Surrogate-model predictions

{"compound": "Al3Sc(111) in contact with Sc-terminated ScB2(0001) (aluminium diboride type)", "method": "ML-predicted r2SCAN+rVV10", "remark": "this method has passed no lab check, and failed one on pairs that react", "work of separation W_sep [J m⁻²]": 2.7}
{"compound": "film of trigonal Sb2Te(0001) on cubic Ar(100)", "method": "ML-predicted r2SCAN+rVV10", "remark": "this method failed a lab check: work of separation", "work of separation W_sep [J m⁻²]": 0.1}
{"compound": "film of orthorhombic ZrSi(010) on cubic Cs2ZrCl6(100)", "method": "ML-predicted r2SCAN+rVV10", "remark": "this method failed a lab check: work of separation", "work of separation W_sep [J m⁻²]": 0.2}
{"compound": "film of orthorhombic LaRh(010) on monoclinic ZrMo2O8(001)", "method": "ML-predicted r2SCAN+rVV10", "remark": "this method failed a lab check: work of separation", "work of separation W_sep [J m⁻²]": 1.8}
{"compound": "film of tetragonal MgSiAs2(100) on tetragonal Cu2ZnSiTe4(103)", "method": "ML-predicted r2SCAN+rVV10", "work of separation W_sep [J m⁻²]": 0.9}
{"compound": "film of tetragonal MnPd(110) on orthorhombic Ir2Si(001)", "method": "ML-predicted r2SCAN+rVV10", "work of separation W_sep [J m⁻²]": 3.6}
{"compound": "film of cubic ZrRu(100) on W(110) (Im-3m)", "method": "ML-predicted r2SCAN+rVV10", "work of separation W_sep [J m⁻²]": 5.4}
{"compound": "I4/m Ti5Te4(110) on Cmcm ZrSi(010)", "method": "ML-predicted r2SCAN+rVV10", "work of separation W_sep [J m⁻²]": 1.1}
{"compound": "Pm-3m KMgH3(100) on Fm-3m CaF2(110)", "method": "ML-predicted r2SCAN+rVV10", "work of separation W_sep [J m⁻²]": 0.6}
{"compound": "I4/mcm KInTe2(110) on I4/mcm KN3(112)", "method": "ML-predicted r2SCAN+rVV10", "work of separation W_sep [J m⁻²]": 0.3}
{"compound": "film of cubic Nb3Pt(110) on orthorhombic PtGe2(110)", "method": "ML-predicted r2SCAN+rVV10", "work of separation W_sep [J m⁻²]": 3.6}
{"compound": "Pm-3m BaZrO3(100) on F-43m CdSe(110)", "method": "ML-predicted r2SCAN+rVV10", "work of separation W_sep [J m⁻²]": 0.7}
{"compound": "film of tetragonal PdHg(111) on cubic CoSi(100)", "method": "ML-predicted r2SCAN+rVV10", "work of separation W_sep [J m⁻²]": 3.1}
{"compound": "film of tetragonal WB(112) on cubic TiTc(100)", "method": "ML-predicted r2SCAN+rVV10", "work of separation W_sep [J m⁻²]": 5.9}
{"compound": "film of hexagonal Ta2AlC(0001) on tetragonal MoO2(100)", "method": "ML-predicted r2SCAN+rVV10", "work of separation W_sep [J m⁻²]": 3.8}
{"compound": "film of hexagonal Lu(10-11) on tetragonal ZrO2(101)", "method": "ML-predicted r2SCAN+rVV10", "remark": "this method failed a lab check: work of separation", "work of separation W_sep [J m⁻²]": 2.5}